Surrogate-model predictions for possibly hypothetical materials

Within ML-r2SCAN, BiIn2TeO8 [Cmmm] is found to have a heat of formation of -1.36 eV/atom.